RbIO4 in Pnma by ML-r2SCAN => phonon cut-off frequency ν_max 871 cm-1
(102)-oriented Co3(ScO3)2 surface in Pnc2 by ML-r2SCAN+U => predicted Eg,surf 2.24 eV
Y5Rh3 in P6_3/mcm by ML-r2SCAN => DOS at EF with SOC 0.65 per eV per atom
TeO3 in P31m by ML-DD-r2SCANH with spin-orbit coupling => DD-r²SCANH direct–fundamental gap difference Eg,dir − Eg 0.112 eV